At the ML-DFT (r2SCAN) level, Y3SbAs2O7 (P3m1) shows an electron mass (along c) of 1.9 m_e.
At the ML-r²SCAN+rVV10 shifted to the HSE06 gap level, Tl3SbAc2S6 (C2/m) shows a refractive index at 589 nm of 3.3.